Surrogate-model predictions

[surrogate r2SCAN+rVV10] tetragonal Sn(101) on a bcc V(110) substrate: work of separation = 3.1 J/m²
[surrogate r2SCAN+rVV10] trigonal Co2AlSi2(0001) on a hexagonal LaBr3(10-10) substrate (remark: this method failed a lab check: work of separation): work of separation = 0.3 J/m²